Approximate values from a learned model for known or invented materials (not first-principles results):

ML-r²SCAN+rVV10 predicts that monolayer SnS2 on VN(100) has an ideal work of separation (unrelaxed) of 0.86 J m-2.
ML-r²SCAN with HSE06 band edges gives a Zr₂Pd/silicon(001) Schottky junction (remark: this method failed a lab check) an n-type Schottky barrier of 0.27 eV.
ML-r2SCAN meta-GGA predicts that trigonal ZrZn₁₁Al (P3m1) has a plasma frequency of 4.39 eV.
ML-r²SCAN+rVV10 with HSE06 band edges predicts that a film of lead(001) on tungsten trioxide (010) has an n-type Schottky barrier of 0.08 eV.
ML-r2SCAN meta-GGA gives orthorhombic Si₄Ni₃Pt₃Rh₂ (Imm2) a G-modulus of 77 GPa.
ML-r²SCAN with hybrid band edges gives amorphous Al₀.₅Ba₀.₅O₀.₃₃Si₀.₇₈ on top of gallium antimonide (remark: a learned potential made the glass; this method failed a lab check) a barrier height for electrons going from GaSb to Al₀.₅Ba₀.₅O₀.₃₃Si₀.₇₈ of 1.41 eV.
ML-RPBE predicts that rhombohedral Pd₃S₄ (0001) (R3̄m) has a nitrogen adsorption energy calculated with the RPBE functional of 1.75 eV.
ML-r²SCAN+rVV10 gives the (001) surface of Ca3P3Os2Ru (P-4m2) a work function φ of 2.15 eV.
ML-r2SCAN meta-GGA predicts that a ditantalum silicide/O-terminated diamond(111) Schottky junction has an interfacial energy per unit area (γ_int) of -4.07 J m-2.
ML-HSE06 + spin-orbit coupling gives AlSb₀.₂₅P₀.₇₅/Ge₀.₂₈₁₂₅Si₀.₇₁₈₇₅, pseudomorphic on Si₀.₅Ge₀.₅(110) (remark: this method failed a lab check) a barrier height for electrons going from AlP₀.₇₅Sb₀.₂₅ to Si₀.₇₁₈₇₅Ge₀.₂₈₁₂₅ of 0.10 eV.
an ML model of a dielectric-dependent hybrid + spin-orbit coupling predicts that Y₀.₅Bi₀.₅Sc₀.₅In₀.₅O₃/lanthanum scandate, pseudomorphic on NaTaO₃(001) (remark: this method failed a lab check) has a barrier height for electrons going from Y₀.₅Bi₀.₅Sc₀.₅In₀.₅O₃ to LaScO₃ of 1.03 eV.
ML-r²SCAN+rVV10 predicts that tetragonal K(NH₃)OH (P4/mmm) has an effective hole mass of 3.6 mₑ.
ML-r2SCAN meta-GGA predicts that orthorhombic Mg₄GaAg₂Pd₂Pt₄ (Pmma) has a ΔH_f of -0.65 eV atom⁻¹.
ML-r2SCAN meta-GGA predicts that a-Ge-Zn-O (cation ratio Ge:Zn = 90:10) (remark: a learned potential made the glass) has a DC dielectric constant of 6.37.
ML-r²SCAN+rVV10 with HSE06 band edges gives Fd3̄m gadolinium titanate (110)/Pnma antimony selenide (100) (remark: 4f levels left out) a barrier height for holes going from Gd₂Ti₂O₇ to Sb₂Se₃ of -2.10 eV.
ML-r2SCAN meta-GGA gives Sr3Co on amorphous ZrO2 with 4.5 O/nm² between them (remark: a learned potential made the glass) a work of separation W_sep without relaxation of 3.14 J m-2.
ML-r²SCAN with HSE06's shift predicts that amorphous Ta43Hf37Si20 oxide (remark: a learned potential made the glass; this method failed a lab check) has an estimated Tauc band gap of 4.97 eV.
ML-GW (G₀W₀@HSE06) predicts that rhombohedral TlYTe₂ (R3̄m) has an estimated bandgap energy of 1.44 eV.
ML-r2SCAN meta-GGA predicts that V(Si)[0] in trigonal MgInAlSiS₆ (P3₁) (Si-rich) has an E_form of 4.01 eV.
ML-r²SCAN with HSE06 band edges predicts that Gd(W) in monoclinic WO₃ (P2₁/c) (Δμ at the growth limit of lowest defect ΔH_f) (remark: further charges may be stable) has a defect formation energy at mid-gap of 4.66 eV.
ML-r²SCAN+U predicts that triclinic Ba₃Mo₂O₂(AsO₄)₄ (010) (P1̄) (from the bulk band edges) has an ionization energy of 5.98 eV.
ML-r2SCAN meta-GGA predicts that monoclinic Ag₂Zn₃O₄ (Cc) (remark: without LO-TO splitting) has a highest Γ-point phonon frequency of 604 cm^-1.
ML-HSE06 hybrid DFT predicts that tetragonal ThGeF₆ (I4₁/amd) has an electronic contribution to the dielectric constant of 2.55.
ML-r²SCAN+rVV10 with HSE06 band edges gives an I4/mmm TiGa₃(001)/Pm3̄m potassium zinc fluoride (100) Schottky contact (remark: this method failed a lab check) an n-type Schottky barrier of 2.05 eV.
an ML model of the study of a defect (r²SCAN+rVV10, against HSE06's band edges) gives Sb(Se) in orthorhombic ordered SnS₀.₇₅Se₀.₂₅ (Pmm2) (remark: further charges may be stable) an energy of formation of the defect with the Fermi energy at the gap centre, in the growth limit that favours it of 0.50 eV.
ML-r2SCAN meta-GGA gives orthorhombic Hf₃AuIr₂GaCu₂ (Amm2) a ΔH_f of -0.65 eV atom⁻¹.
ML-r²SCAN, quasi-harmonic to first order gives Cu2GeO4 (Pnma) a r²SCAN orientation-averaged coefficient of linear thermal expansion at 300 K of 8.1 ppm/K.
ML-HSE06 hybrid DFT predicts that monoclinic AgBi₂O₃F (P2₁/m) has an estimated bandgap energy of 2.62 eV.
ML-r²SCAN+rVV10 with HSE06 band edges gives Sn(100) on ZrO2(110) (polar orthorhombic hafnia structure) an n-type Schottky barrier of 1.86 eV.
ML-BEEF-vdW, on RPBE's structures gives monoclinic SnNb₂O₅ (101) (Pc) a S adsorption energy (BEEF-vdW) of -1.02 eV.
ML-r²SCAN+U gives rhombohedral CaCrGe(PO₄)₃ (R3c) an estimated bandgap energy of 3.56 eV.
ML-r2SCAN meta-GGA gives a-SiLaSrON (17.5 at.% Si, 12.8 at.% La, 8.5 at.% Sr, 58.1 at.% O and 3.1 at.% N) (remark: a learned potential made the glass) an estimated electronic band gap taking tail states into account of 3.91 eV.